{"compound": "ordered Sn0.75Si0.25", "space_group": "Pm-3n, no. 223", "method": "ML-r2SCAN meta-GGA", "resistivity at 300 K [μΩ cm]": 25.1}
{"compound": "Bi2CaSe4", "space_group": "R-3m, no. 166", "system": "(10-12) surface", "method": "ML-RPBE", "adsorption energy of H by RPBE [eV]": 0.78}
{"compound": "CaScO4F", "space_group": "P1, no. 1", "method": "ML-HSE06 hybrid DFT", "predicted band gap [eV]": 5.25}
{"compound": "Sr-P-Y-Ba-O glass (cation ratio Sr:P:Y:Ba = 53:20:18:9)", "method": "ML-r²SCAN with HSE06's shift", "remark": "a learned potential made the glass; this method failed a lab check", "predicted Tauc gap [eV]": 4.98}